# A fitted model's guesses for possibly hypothetical materials (not simulated directly)

ML-r²SCAN run on Mg2Cu15P10Pd3 (Cm) finished: formation enthalpy = -0.20 eV per atom